Machine-learning estimates, not calculations

[ML-estimated r2SCAN] monoclinic HfO2, +1 state of the Co interstitial: long-range migration barrier = 2.95 eV
[ML-estimated HSE06] diamond, complex of Ag at a C site and O at a C site: complex binding energy with E_F at the valence band's top = 3.78 eV
[ML-estimated HSE06] rhombohedral LaAlO3, Nb substituting for Al immediately neighbouring Re occupying one La site: charge-conserving binding energy for Nb_Al(+1) + Re_La(0) → Nb_Al–Re_La(+1) = 0.74 eV
[ML-estimated r2SCAN] AlN, Ru_int carrying total charge +3, wurtzite: migration barrier = 2.55 eV
[ML-HSE06] HfZrO4 [Pc], complex of a B atom occupying a Hf site and a Be atom at an interstitial site, an ordered alloy: binding energy for E_F pinned at the host's own trapped hole's level = 1.19 eV
[surrogate HSE06] zinc-blende GaAs, C on As's site next to interstitial Cu: fixed-charge binding energy (q = 0) = 0.53 eV
[estimated HSE06] bulk 2H-WS2, complex of Ca at a W site and a W_i interstitial: binding energy of the complex formed via Ca_W(-2) + W_i(+2) → Ca_W–W_i(0) = 2.52 eV
[surrogate HSE06] alpha-Al2O3, Be on the Al sublattice directly beside Zr occupying one Al site (remark: shallow levels aren't counted): transition level above valence band (+2/+1) = 0.49 eV
[estimated r2SCAN] tetragonal ZrO2, Cd_Zr bound to a nearest-neighbour Zr vacancy, q = -6: rate-limiting migration barrier = 2.63 eV
[ML-estimated HSE06] silicon, Zn occupying one Si site paired with the Na interstitial at nearest-neighbour distance: charge-conserving binding energy for Zn_Si(-1) + Na_i(+1) → Zn_Si–Na_i(0) = 0.75 eV
[estimated r2SCAN] ZnTe [F-43m], H on interstitial sites in charge state -1, zinc-blende: long-range migration barrier = 0.85 eV
[ML-HSE06] bixbyite Y2O3, Cu interstitial beside interstitial Co (remark: shallow levels aren't counted): energy of the +1/0 transition above the valence band top = 4.72 eV
[ML-estimated HSE06] bixbyite In2O3, Sr-on-In substitution with the O_i defect as its nearest neighbour (remark: shallow levels aren't counted): transition level above valence band (+1/0) = 1.19 eV
[ML-estimated HSE06] β-Ga2O3, nearest-neighbor pair of an extra, interstitial F atom and In in place of one Ga atom: binding energy with pair and constituents neutral = 0.13 eV
[surrogate HSE06] diamond-cubic Ge, single Bi atom replacing Ge with N at a site normally held by Ge as its nearest neighbour: binding energy (positive if they attract) (Bi_Ge(+1) + N_Ge(-1) → Bi_Ge–N_Ge(0)) = 1.32 eV
[ML-predicted HSE06] 4H-SiC, S_C substitutional defect as a nearest neighbour of the Se-on-C substitution: binding energy at E_F = mid-gap = -1.77 eV
[estimated HSE06] crystalline InGaZnO4, with Ga and Zn ordered in rows, vacancy left by a missing Ga atom paired with substitutional Zr on the In site at nearest-neighbour distance: binding energy (positive if they attract) (Zr_In(+1) + v_Ga(0) + 2 h⁺ → Zr_In–v_Ga(+3)) = 0.64 eV
[ML-estimated HSE06] hafnon, HfSiO4, one Mg atom in place of a host Si atom immediately neighbouring the B_Si substitutional defect: binding energy (attraction positive) for B_Si(-1) + Mg_Si(-2) → B_Si–Mg_Si(-3) = -0.52 eV
[ML-estimated HSE06] GaP, interstitial I atoms with charge -1, zinc-blende: rate-limiting migration barrier = 0.99 eV
[surrogate r2SCAN] CdTe [F-43m], vacancy-mediated Se diffusion, zinc-blende, on Te's site, paired with a vacancy of Te, charge +2: migration barrier = 1.22 eV
[estimated HSE06] bixbyite Sc2O3, N on O's site next to P on Sc's site: binding energy (positive if they attract) (N_O(+1) + P_Sc(+2) → N_O–P_Sc(+3)) = 0.86 eV
[surrogate HSE06] wurtzite GaN, Zn_Ga substitution beside yttrium at a gallium site: binding energy (positive if they attract) (Fermi level at the conduction band's bottom) = 0.05 eV
[ML-r2SCAN] C54 TiSi2, substitutional Pd on the Si sublattice diffusing with a Si vacancy: kinetic barrier to long-range diffusion = 1.16 eV
[surrogate HSE06] β-Si3N4, silicon on the nitrogen site next to a sodium interstitial: binding energy (positive if they attract) (between neutral defects) = 3.45 eV
[surrogate r2SCAN] YOF, Zr_Y + V_Y complex [-2], rhombohedral: migration barrier = 3.14 eV
[surrogate HSE06] α-quartz GeO2, 1NN complex of a single K interstitial with the Y-on-Ge substitution: stabilization energy of the pair in Y_Ge(-1) + K_i(+1) → Y_Ge–K_i(0) = 1.15 eV
[ML-estimated HSE06] rutile (TiO2), Hf on Ti's site next to Sc on Ti's site: association energy for Hf_Ti(0) + Sc_Ti(-1) → Hf_Ti–Sc_Ti(-1) = -0.08 eV
[estimated HSE06] hexagonal La2O3 [P-3m1], complex of one Mg atom in place of a host La atom and substitutional As on the La site at nearest-neighbour separation: complex binding energy, As_La(0) + Mg_La(-1) → As_La–Mg_La(-1) = 0.29 eV
[ML-HSE06] orthorhombic Si2N2O, aluminum replacing a silicon atom paired with a chlorine interstitial: energy released by the reaction Al_Si(-1) + Cl_i(0) → Al_Si–Cl_i(-1) = 0.51 eV
[ML-estimated HSE06] α-quartz SiO2, first-neighbour pair formed by Ca on the Si sublattice and a vacant Si site: pair binding energy at total charge -1 = 3.53 eV
[estimated r2SCAN] ZnO [P63mc], Ar migration by the interstitial mechanism, wurtzite, charge 0: diffusion barrier = 0.84 eV
[ML-estimated HSE06] rutile SnO2 [P42/mnm], Ti-on-Sn substitution adjacent to the N-on-O substitution: binding energy at E_F = the conduction band's bottom = -0.02 eV